# Approximate values from a learned model (not first-principles results)

intermetallic Sr<sub>3</sub>Au<sub>3</sub>Zn<sub>2</sub> in Cmcm, #63; ML-r2SCAN; shear modulus: 16.3 GPa
cesium magnesium oxide (Cs<sub>4</sub>MgO<sub>3</sub>) in Cc, #9; ML-r2SCAN+rVV10; shear modulus: 8.0 GPa
Li<sub>3</sub>Cd<sub>2</sub>Hg<sub>2</sub>NbS<sub>8</sub> in P-4, #81; ML-r2SCAN; shear modulus: 13.6 GPa
BaZrPt4Al3 in P4/mmm; ML-r2SCAN; shear modulus: 35.1 GPa
intermetallic La<sub>2</sub>Zn<sub>5</sub>Ir<sub>3</sub>Pd<sub>2</sub> in P1, #1; ML-r2SCAN; shear modulus: 35.1 GPa
ZrIr5Si4 in P4/mmm; ML-r2SCAN; shear modulus: 122 GPa
intermetallic CeAl<sub>12</sub>Cu<sub>4</sub>Ag<sub>5</sub> in Cmc2<sub>1</sub>, #36; ML-r2SCAN; shear modulus: 53 GPa
Zr<sub>3</sub>Ni<sub>6</sub>Ag<sub>2</sub>B<sub>8</sub>Ru in P2/c, #13; ML-r2SCAN; shear modulus: 104 GPa
ordered ZnSe<sub>0.5</sub>S<sub>0.5</sub> in I-42d, #122; ML-r2SCAN; shear modulus: 32.7 GPa
Cs<sub>2</sub>B<sub>2</sub>W<sub>3</sub>SeO<sub>16</sub> in P1, #1; ML-r2SCAN; shear modulus: 38.0 GPa
lead selenide (Pb<sub>3</sub>Se<sub>4</sub>) in Pbam, #55; ML-r2SCAN; shear modulus: 11.0 GPa
intermetallic Y<sub>2</sub>AgNb in Fm-3m, #225; ML-r2SCAN; shear modulus: 27.1 GPa
SrZn2Si2 in I4/mmm; ML-r2SCAN; shear modulus: 47.4 GPa
Ag<sub>2</sub>ZnSiO<sub>4</sub> in P2<sub>1</sub>/c, #14; ML-r2SCAN; shear modulus: 19.1 GPa
LaSiNi<sub>7</sub>Ir<sub>2</sub> in Pmm2, #25; ML-r2SCAN; shear modulus: 76 GPa
potassium bismuth vanadium oxide (K<sub>3</sub>BiV<sub>2</sub>O<sub>8</sub>) in P-3m1, #164; ML-r2SCAN; shear modulus: 22.5 GPa
intermetallic LaCu<sub>5</sub>Ga<sub>7</sub> in Imm2, #44; ML-r2SCAN; shear modulus: 55 GPa
intermetallic Mg<sub>3</sub>Pt<sub>7</sub> in P4/mmm, #123; ML-r2SCAN; shear modulus: 78 GPa
LaY3V2P2O16 in Imma; ML-r2SCAN; shear modulus: 60 GPa
intermetallic Ag<sub>5</sub>NiPt<sub>4</sub> in P4/mmm, #123; ML-r2SCAN; shear modulus: 50 GPa
intermetallic VCr<sub>2</sub>Pt<sub>8</sub> in Immm, #71; ML-r2SCAN; shear modulus: 98 GPa
ordered CaCo<sub>2</sub>Ge<sub>0.5</sub>Si<sub>0.5</sub> in P-3m1, #164; ML-r2SCAN; shear modulus: 45.3 GPa
Sc<sub>4</sub>Ni<sub>3</sub>Sb<sub>2</sub>S<sub>5</sub> in Cmmm, #65; ML-r2SCAN; shear modulus: 44.2 GPa
Cu<sub>2</sub>PS<sub>3</sub> in Imm2, #44; ML-r2SCAN; shear modulus: 34.0 GPa